YGe contact to AlAs (001) by ML-r2SCAN with HSE06 band edges (remark: this method failed a lab check) → n-type barrier height 0.53 eV
TiRe contact to O-terminated diamond (100) by ML-r2SCAN with HSE06 band edges (remark: this method failed a lab check) → n-type barrier height 3.67 eV
Ti3Cu4 on InGaAs2(001) by ML-r2SCAN with HSE06 band edges (remark: this method failed a lab check) → n-type barrier height -0.16 eV
VIr3 contact to 3C-SiC (100) by ML-r2SCAN with HSE06 band edges (remark: this method failed a lab check) → n-type barrier height 0.76 eV
HfRh on Si(001), with segregated C by ML-r2SCAN with HSE06 band edges (remark: this method failed a lab check) → n-type barrier height 0.45 eV
Sc5Si3 on Si(111), with segregated Ag by ML-r2SCAN with HSE06 band edges (remark: this method failed a lab check) → n-type barrier height 0.23 eV
Hf2Ga3 on AlGaAs2(001) by ML-r2SCAN with HSE06 band edges (remark: this method failed a lab check) → n-type barrier height 0.85 eV
Re contact to 3C-SiC (100) by ML-r2SCAN with HSE06 band edges (remark: this method failed a lab check) → n-type barrier height 0.55 eV
YPt3 contact to AlGaN2 (10-10) by ML-r2SCAN with HSE06 band edges (remark: this method failed a lab check) → n-type barrier height 2.17 eV
RuAl contact to 6H-SiC (0001) by ML-r2SCAN with HSE06 band edges (remark: this method failed a lab check) → n-type barrier height 1.38 eV
Nb3Au2 contact to AlN (000-1) by ML-r2SCAN with HSE06 band edges (remark: this method failed a lab check) → n-type barrier height 2.29 eV
PdH contact to InAlP2 (110) by ML-r2SCAN with HSE06 band edges (remark: this method failed a lab check) → n-type barrier height 1.16 eV
W2B contact to InGaP2 (001) by ML-r2SCAN with HSE06 band edges (remark: this method failed a lab check) → n-type barrier height 0.76 eV
TaNi2 on 6H-SiC(000-1) by ML-r2SCAN with HSE06 band edges (remark: this method failed a lab check) → n-type barrier height 1.17 eV
Cr contact to Si (111), with Y segregated at the interface by ML-r2SCAN with HSE06 band edges (remark: this method failed a lab check) → n-type barrier height 0.28 eV
YIr contact to AlGaN2 (10-10) by ML-r2SCAN with HSE06 band edges (remark: this method failed a lab check) → n-type barrier height 1.77 eV
ZrGa2 contact to InGaP2 (001) by ML-r2SCAN with HSE06 band edges (remark: this method failed a lab check) → n-type barrier height 0.73 eV
TiB2 contact to 3C-SiC (100) by ML-r2SCAN with HSE06 band edges (remark: this method failed a lab check) → n-type barrier height 0.32 eV
ZrNi3 contact to AlGaAs2 (001) by ML-r2SCAN with HSE06 band edges (remark: this method failed a lab check) → n-type barrier height 0.81 eV
V3B2 contact to Si (111), with Pt segregated at the interface by ML-r2SCAN with HSE06 band edges (remark: this method failed a lab check) → n-type barrier height 0.60 eV
Er2Pt on InAlAs2(001) by ML-r2SCAN with HSE06 band edges (remark: this method failed a lab check; 4f levels left out) → n-type barrier height 0.20 eV
Ru2P on GaAs(110) by ML-r2SCAN with HSE06 band edges (remark: this method failed a lab check) → n-type barrier height 0.51 eV
Nb3Rh on β-Ga2O3(100) by ML-r2SCAN with HSE06 band edges (remark: this method failed a lab check) → n-type barrier height 0.25 eV
TiNi3 contact to Si (100), with Ca segregated at the interface by ML-r2SCAN with HSE06 band edges (remark: this method failed a lab check) → n-type barrier height 0.35 eV